Estimates, from a fitted model

# ML-estimated bulk modulus B [GPa]; ML-estimated highest phonon frequency [cm^-1]; ML-estimated formation enthalpy [eV/atom]; ML-estimated thermal conductivity [W/(m K)]
Ti3NiC2 = 190 690 -0.76 22.0
Sb17H17O2 = 17 1600 0.02 2.43
Ti0.5Ru0.5Ni2O4 = 180 720 -1.70 4.15
Tl1.87Cd0.13Mn2O7 = 200 690 -1.46 3.14
Ir4K5LaO16 = 62 750 -1.48 2.17
Ho2SrB3.68La0.32O10 (No. 14) = 130 1400 -3.32 2.41
Tb2.9Mg2.1Co = 50 240 -0.18 3.32
Ti6CoSeC4 (P63/mmc) = 190 650 -0.99 11.1
Y2Lu4GeO11 = 160 750 -3.61 2.86
NaAs2Os2 = 90 310 -0.18 7.6
Au5V6 = 180 280 -0.09 16.0
Ho4Br2O5 = 77 620 -3.60 2.95
PdSc2O4 = 170 680 -2.95 6.8
Zn0.8Fe0.2S = 71 340 -0.93 4.49
MgEu2Sb2 = 40 210 -1.10 1.23
CoRb2SO5 (No. 15) = 36 1200 -1.84 1.64
Pt2Ga2Se6S = 43 330 -0.54 3.39
La2Hg3O6 = 78 650 -2.00 1.72
Te0.9W0.1Si = 32 450 -0.10 2.05
Au2AlNi = 170 240 -0.33 31.2
Fe2KP2 = 49 430 -0.56 7.0
GaN2 (No. 205) = 260 1000 -0.07 35.2
Be2Re = 240 660 -0.31 52
Sr3SiSe = 36 260 -1.13 0.90
Ta0.05Nb0.95Si = 190 470 -0.64 22.2
Fe3P0.44S0.56 = 150 460 -0.28 3.54
LaSbPdO6 = 130 680 -1.95 4.92
Sc9Ni2B8Ru18 (P4/mbm) = 230 570 -0.60 19.5
Bi0.9Sb0.1Br3 = 13 200 -0.70 0.402
FeGd3O7 = 150 700 -3.11 2.13
Cu3N0.931Cl0.049O0.05 (No. 221) = 110 660 0.16 4.52
barium monofluoride = 44 170 -3.05 28.6